The following values are all machine-learning estimates of the named functional's results, rather than calculations or measurements. Some random noise has been added.

Our ML-estimated HSE06 estimate of the attachment energy (one extra neutral interstitial joining a neutral cluster, positive if bound) for a vacancy decorated with one In on adjacent substitutional sites in Si (Fd-3m) with a single Fe interstitial attached is 2.5 eV.
The value we adopt for the ML-estimated r2SCAN impurity-modified work of separation of an interface holding an amount of H equivalent to 0.62 ML between Nb(110) and anti-rutile-type Ti2N(111) (remark: not checked against measurements) is 2.7 J/m².
Question: For a film of W(110) on Ni2Si(210) (Co2Si structure) with N at a coverage of 0.83 ML at the interface (remark: not checked against measurements), what is the relaxed work of adhesion in ML-estimated r2SCAN? Answer: about 1.94 J/m2.
What does ML-estimated HSE06 give for the pair binding energy of a defect pair in Ge with the Sn-on-Ge substitution next to a substitutional Ti atom (remark: all defects neutral)? 0.4 eV.
As for As occupying one Si site at the buried interface of LaGe-covered Si(111) (remark: an idealized interface), the energy of segregation (dopant at the optimal interface site minus dopant in the semiconductor) with ML-estimated r2SCAN comes out at -1.56 eV.
